Surrogate-model predictions

estimated HSE06 predicts that As_{O}-Ge_{Zr} in monoclinic zirconium oxide (remark: shallow levels aren't counted) has a transition level above valence band (+1/-1) of 2.56 eV.